Estimates, from a fitted model

For each compound: ML-estimated formation enthalpy [eV/atom]; ML-estimated incompressibility [GPa]
Yb2Hf2O7 -3.79 190
Li0.9In1.1 -0.28 38
K2TiI6 -1.22 12
Cu2VAl -0.11 140
Rb6Cu5F24 -2.09 25
H9N1.3S2.7 -0.30 12
NH4Bi(SO4)2 -1.16 34
rhombohedral F3K (R-3, no. 148) -1.49 18